Surrogate-model predictions

low quartz (silicon(IV) oxide), rhenium incorporated on the silicon sublattice complexed with yttrium incorporated on the silicon sublattice; ML-estimated HSE; E$_b$ for $\mathrm{Re_{Si}}^{0}$ + $\mathrm{Y_{Si}}^{-1}$ -> ($\mathrm{Re_{Si}}$-$\mathrm{Y_{Si}}$)$^{-1}$ (energy released on pairing): 0.4 eV
hafnium zirconate (Pc), gallium incorporated on the zirconium sublattice complexed with phosphorus incorporated on the oxygen sublattice, alloy in an ordered configuration; surrogate HSE; E$_b$ for $\mathrm{Ga_{Zr}}^{-1}$ + $\mathrm{P_{O}}^{+5}$ -> ($\mathrm{Ga_{Zr}}$-$\mathrm{P_{O}}$)$^{+4}$ (energy released on pairing): 2.89 eV